About these data: all values are estimated by a machine-learned model of the named method and are neither calculated nor measured. Some random noise has been added.

Going by surrogate DFT-r2SCAN, the segregation energy (best interface site versus semiconductor bulk, negative values favour pile-up) for a-Ga2O3 on Si(001) with the Ru_i defect at the interface (remark: an idealized interface; a learned potential made the glass) should be -0.1 eV.
For the best-site segregation energy for an extra Nb atom between lattice sites located at the Ge(110)/Ru boundary (remark: an idealized interface), the surrogate DFT-r2SCAN value is -3.19 eV.
The surrogate DFT-r2SCAN result for the bulk-to-interface segregation energy of a substitutional B atom at the buried interface of NbB2-covered Si(110) (remark: an idealized interface) is -1.0 eV.
Method: surrogate DFT-r2SCAN; property: segregation energy (negative when the best interface site is more stable than a site inside the semiconductor); structure: the Mn interstitial placed at the NbB (relaxed from COD 1511254)-on-Si(111) interface (remark: an idealized interface); value: -1.9 eV.
The short answer is that the surrogate DFT-r2SCAN interface segregation energy for substitutional B where ScGa3 meets Ge(110) (remark: an idealized interface) is about -0.56 eV.
At the surrogate DFT-r2SCAN level, the segregation energy (final minus initial energy as the dopant leaves the semiconductor interior for the best interface site) for an interstitial Zn atom at the interface of Si(001) with an overlayer of NiAs2 (relaxed from COD 9012572) (remark: an idealized interface) is -2.27 eV.
The predicted interfacial segregation energy for Sn on the Ge sublattice at the interface between Ir2Si and Ge(001) (remark: an idealized interface), using surrogate DFT-r2SCAN, is -0.2 eV.
Question: For O at an interstitial site at the interface of Pd2Ge on Si(111) (remark: an idealized interface), what is the interface segregation energy (referenced to the dopant inside the semiconductor, negative if the best interface site attracts it) in surrogate DFT-r2SCAN? Answer: -0.02 eV.
Note that the surrogate DFT-r2SCAN segregation energy (best interface site versus semiconductor bulk, negative values favour pile-up) for the Zn_Si substitutional defect at the Ta2B/Si(111) interface (remark: an idealized interface) is about -1.7 eV.
Applied to the vanadium interstitial at the interface of Pb (fcc) on SiGe(110) (remark: an idealized interface), surrogate DFT-r2SCAN gives the segregation energy (final minus initial energy as the dopant leaves the semiconductor interior for the best interface site) as -0.8 eV.
